Rough figures, taken from calculations and perturbed at random

[approximate HSE06] rhombohedral perovskite LAO, calcium–hafnium defect pair (Ca_La–Hf_Al): binding energy for Ca_La′ + Hf_Al^• → (Ca_La–Hf_Al)^× (isolated defects minus complex) = 0.52 eV
[approximate HSE06] gallium arsenide, silicon–tellurium defect pair (Si_Ga–Te_As): binding energy for neutral pair from neutral constituents (isolated defects minus complex) = 0.08 eV
[approximate HSE06] HfZrO4 (Pc), Al on Hf's site next to Al on Zr's site, an ordered alloy: binding energy for E_F = E_v + E_g/2 (isolated defects minus complex) = -0.13 eV
[approximate HSE06] hafnon (hafnium silicate), silicon–yttrium defect pair (Si_Hf–Y_Hf): binding energy for Si_Hf′ + Y_Hf′ → (Si_Hf–Y_Hf)′′ (isolated defects minus complex) = 0.26 eV
[approximate HSE06] cubic indium(III) oxide, tin–tungsten defect pair (Sn_In–W_In): binding energy for E_F = E_v + E_g/2 (isolated defects minus complex) = -0.83 eV
[approximate HSE06] diamond cubic Si (Fd-3m), Ge on Si's site next to Sb on Si's site: binding energy for E_F = E_v + E_g/2 (isolated defects minus complex) = -0.3 eV
[approximate HSE06] hexagonal lanthana, strontium–vacancy defect pair (Sr_La–Va_La): binding energy for Sr_La′ + Va_La′′′ → (Sr_La–Va_La)′′′′ (isolated defects minus complex) = -0.47 eV
[approximate HSE06] gallium nitride, silicon–vacancy defect pair (Si_Ga–Va_Ga): binding energy for Si_Ga^• + Va_Ga′ → (Si_Ga–Va_Ga)^× (isolated defects minus complex) = 1.28 eV